Pd₃Sn₂ in P4/mbm by ML-r²SCAN -> electronic DOS at the Fermi energy 0.28 per eV per atom